All results below come from a machine-learned surrogate that estimates what the named method would give; none is a calculation or measurement. Some random noise has been added.

For the dopant segregation energy (positive if the dopant prefers the semiconductor interior to every interface site) of one In atom in place of a host Ge atom at the interface of Pt2Ge on Ge(111) (remark: an idealized interface), surrogate r2SCAN yields -0.9 eV.
We report the surrogate r2SCAN best-site segregation energy (interface minus semiconductor interior) for substitutional C at the junction of RhBi (relaxed from COD 9008914) and Si(001) (remark: an idealized interface) as about -0.25 eV.
Question: For Zn on the Ge sublattice at the junction of W and Ge(111) (remark: an idealized interface), what is the dopant segregation energy in surrogate r2SCAN? Answer: -0.8 eV.
Entry for the Be_Si substitutional defect at the In/SiGe(001) interface (remark: an idealized interface): surrogate r2SCAN best-site segregation energy (interface minus semiconductor interior) = about -0.35 eV.
In the surrogate r2SCAN description of the Al_i defect where La3Sn7 meets Ge(001) (remark: an idealized interface), the segregation energy (dopant energy at the best interface site minus that inside the semiconductor) is about -2.2 eV.
The surrogate r2SCAN functional places the segregation energy (energy change on moving the dopant from inside the semiconductor to its most stable interface site) for In on the Si sublattice at the plane of contact between Er5Si3 (Mn5Si3 type) and SiGe(001) (remark: an idealized interface) at -1.49 eV.
If surrogate r2SCAN is used for a single Ru interstitial where amorphous Tb2O3 meets Si(001) (remark: an idealized interface; a learned potential made the glass), the resulting segregation energy (negative when the best interface site is more stable than a site inside the semiconductor) is about -0.5 eV.
